Values estimated by a neural network for real and hypothetical materials (not simulated directly)

When CsRbMgPbBr6 (space group P-1) is calculated with ML-r2SCAN and r2SCAN+rVV10, the static k value is 10.

When RbBe2CrF8 (space group R-3) is calculated with ML-PBEsol+U, the static k value is 5.1.

When BeCN2 (space group I-4m2) is calculated with ML-DFT (r2SCAN), the static k value is 6.3.

We ran ML-DFT (r2SCAN) on Cs6YBiTe6 (space group Pmmm) and found that its static k value is 11.